HfSn9O20 (space group C2/m) was studied in ML-HSE06, where its ion-clamped dielectric constant equals 3.94.
Within ML-r²SCAN and r²SCAN+rVV10, SrCa2Se3 (space group No. 164) is found to have an ion-clamped dielectric constant of 4.97.
Li3ScAs2 (space group No. 164) was studied in ML-HSE06, where its ion-clamped dielectric constant equals 11.1.
C26H36CoN2O14 (space group No. 2) was studied in ML-r²SCAN and r²SCAN+rVV10, where its ion-clamped dielectric constant equals 2.85.
Within ML-HSE06, on the structure from r²SCAN, YInAg3BO6 (space group No. 164) is found to have a high-frequency dielectric constant (HSE06) of 4.35.
Within ML-r2SCAN, Ta4TiGeO14 (space group No. 64) is found to have an ion-clamped dielectric constant of 5.22.
Within ML-r2SCAN, Rb3KMo2O8 (space group P-3m1) is found to have a high-frequency dielectric constant ε∞ (r2SCAN) of 2.63.
Fr2RbCoF6 (space group Immm) was studied in ML-r²SCAN+U and HSE06, where its ion-clamped dielectric constant equals 2.37.